# Neural-network predictions for known or invented materials (not simulated directly)

Calculations on yttrium chromium boride (Y2CrB6) [Pbam] with ML-r²SCAN yield a spectral width of the indefinite-permittivity range of 0.00 eV.

Calculations on the GaSb(100)/Ni4B3 interface with ML-r2SCAN with HSE06 band edges (remark: this method failed a lab check) yield a hole barrier height of 0.2 eV.